Estimates, from a fitted model

# ML-estimated heat of formation [eV/atom]; ML-estimated Debye temperature Θ_D [K]
LiC₃ = 0.05 570
Ce5Rh3 = -0.66 147
GeClN (space group Pmmn) = -0.53 299
AgNi₈ = 0.03 401
SrBTe₂PO₁₁ = -2.05 381
Ta₀.₈Nb₀.₂O₀.₉₉₄ = -2.19 417
Sc₂Se₁.₈Te₁.₂ = -1.69 253
BaYbPO₅ = -3.38 377
Li0.027Na0.003MnO2 = -1.83 624
Sr₂Tb₂CdAs₂P₂ = -1.30 264
HgBi4S7 = -0.31 182
Pr₂TeS₂ = -2.21 231
RbNb = 0.31 116
Rb₂Bi₁₂OsSe₁₅Br₁₂ = -0.58 130
Rb₃Hg₂ = -0.18 80.7
Zn₅₁Co₁₄ (space group P6/m) = -0.11 355
In₁.₉Cd₀.₁O₃ = -1.88 407
Na₃MoN₃ = -0.47 389
Sn2Sb2Se5 = -0.37 193
I₂Cu = -0.23 134
CsBW₂O₈ = -2.34 301
BiTe₀.₃IO₀.₇ = -0.77 133
Co0.98Mn0.02S0.89 = -0.51 423
ZnCrSe₄ = -0.56 245